This document contains no calculations or measurements, only machine-learned estimates of what each named method would give. Some random noise has been added.

The ML-predicted HSE06 value of the binding energy (neutral defects, positive means attraction) for a Ni substitutional on Si complexed with interstitial Cl in sinoite (Si2N2O) is about 2.5 eV.
For the (Clᵢ–P(O)) defect complex in cubic scandium sesquioxide, the binding energy (positive if they attract) (between neutral defects) at the ML-predicted HSE06 level of theory is 1.5 eV.
Q: What is the ML-predicted HSE06 binding energy for neutral defects (isolated defects minus complex) for a complex of the chromium interstitial and a vacancy on the oxygen sublattice in tetragonal O3SrTi? A: 1.2 eV.
We report the ML-predicted HSE06 binding energy (positive if they attract) (between neutral defects) for the complex formed by a substitutional arsenic impurity at the antimony site and oxygen at an interstitial site in zincblende GaSb as 0.1 eV.
